Read every value below as a machine-learned estimate of what the stated method would give, not as a calculation or measurement. Some random noise has been added.

ML-predicted r2SCAN predicts the solute segregation energy (energy with the dopant at its preferred interface site less that with it in the semiconductor) for N substituting for Si at the SiGe(001) face beneath a layer of V3Si (A15) (remark: an idealized interface) to be -3.8 eV.
At the ML-predicted r2SCAN level, the interface segregation energy (lowest-energy interface site minus semiconductor bulk site) for the S interstitial located at the Si(110)/Mo3Ge boundary (remark: an idealized interface) is about -2.0 eV.
The ML-predicted r2SCAN data give the bulk-to-interface segregation energy for a single Be atom replacing Si located at the Si(110)/V boundary (remark: an idealized interface) as -2.0 eV.
The interfacial segregation energy (energy at the preferred interface site, taking the semiconductor interior as zero) for the B_Si substitutional defect at the Si(001) face beneath a layer of BaSi6 (remark: an idealized interface), according to ML-predicted r2SCAN, is -0.3 eV.
For the Se-on-Ge substitution at the interface of amorphous Lu2O3 on Ge(001) (remark: an idealized interface; a learned potential made the glass), ML-predicted r2SCAN gives the segregation energy (final minus initial energy as the dopant leaves the semiconductor interior for the best interface site) as -1.11 eV.
The predicted segregation energy per dopant atom for the Be_Si substitutional defect at the interface between PdGe (MnP type) and Si(111) (remark: an idealized interface), using ML-predicted r2SCAN, is -1.8 eV.
In the case of one Al atom in place of a host Ge atom at the Ir2Si/Ge(001) interface (remark: an idealized interface), the segregation energy per dopant atom from ML-predicted r2SCAN is -1.2 eV.
The ML-predicted r2SCAN functional places the segregation energy (final minus initial energy as the dopant leaves the semiconductor interior for the best interface site) for amorphous Hf0.7Ga0.3O1.85 on SiGe3(001) with interstitial Ag at the interface (remark: an idealized interface; a learned potential made the glass) at -1.9 eV.
System: a substitutional Te atom located at the Si(111)/Re (hcp) boundary (remark: an idealized interface); functional: ML-predicted r2SCAN; interfacial segregation energy (energy at the preferred interface site, taking the semiconductor interior as zero): -1.49 eV.
Result for the Ru/Ge(001) interface with a single Ni interstitial (remark: an idealized interface), ML-predicted r2SCAN level, segregation energy (best interface site versus semiconductor bulk, negative values favour pile-up): -1.4 eV.
We report the ML-predicted r2SCAN minimum segregation energy (interface minus semiconductor interior, at the most favourable site) for substitutional In on the Si site at the interface of Si(001) with an overlayer of amorphous Sc0.8Y0.2O1.5 (remark: an idealized interface; a learned potential made the glass) as about -0.38 eV.
The entry for the Na interstitial located at the Si(001)/RhGe boundary (remark: an idealized interface) records the ML-predicted r2SCAN interface segregation energy (lowest-energy interface site minus semiconductor bulk site) as about -1.98 eV.
The interfacial segregation energy for Cl at an interstitial site at the interface of Si(001) with an overlayer of HfNi2Si2 (remark: an idealized interface), according to ML-predicted r2SCAN, is -3.7 eV.
With ML-predicted r2SCAN, the dopant segregation energy (positive if the dopant prefers the semiconductor interior to every interface site) for the Ca5Ge3/SiGe(110) heterointerface hosting S on a host lattice site (remark: an idealized interface) is about -2.68 eV.
If you need the segregation energy for Cl at an interstitial site sitting between the Pd5B2 (relaxed from COD 1525620) film and the Si(111) surface (remark: an idealized interface), ML-predicted r2SCAN gives about -3.39 eV.
